Values estimated by a neural network for real and hypothetical materials.

Calculations on Sc2Pt2AlSb (I-42d) (at 300 K) with ML-r2SCAN yield a percentage of the inverse lifetime of heat-carrying phonons due to four-phonon collisions of 3.67. With ML-r2SCAN+rVV10, we obtain for monoclinic Sn5Pt2Sr4 (P2/m) an interband imaginary permittivity ε″ at 0.75 eV of 39.7. With ML-r2SCAN, we obtain for orthorhombic MgGe (Imm2) an interband imaginary permittivity ε″ at 3 eV of 23.3. With ML-r2SCAN, we obtain for ScMgInGa (Pmmm) an interband imaginary permittivity ε″ at 1.5 eV of 32.2. With ML-r2SCAN, we obtain for the (101) surface of tetragonal Au4Ga (I4/m) a scalar surface stress ½ Tr f (positive if tensile) of 1.21 N/m. Calculations on monoclinic Na6O2S (C2/m) with ML-HSE06 yield an estimated smallest direct band-gap energy Eg,dir of 2.70 eV. Calculations on monoclinic Zn5Pt6Ta (Pm) with ML-r2SCAN yield a θ_Debye of 284 K. Calculations on orthorhombic Hg2MgSe2S (Cmc2_1) with ML-r2SCAN yield a lattice vibrational free energy at 100 K of 16.5 meV atom⁻¹. Calculations on hexagonal Zr5N6 (P6_3/mcm) with ML-r2SCAN+rVV10 yield a volume per atom of 12.5 A^3/atom. With ML-r2SCAN, we obtain for orthorhombic Cu3PdLa4 (Pmm2) an interband imaginary permittivity ε″ at 0.75 eV of 52. Calculations on rhombohedral Ga12Mn6Ba (R-3m) with ML-r2SCAN yield a lowest plasmon energy ħω_pl of 13.9 eV. With ML-r2SCAN, we obtain for cubic AlPt4Li3 (Im-3m) a density of 13.3 g/cm^3.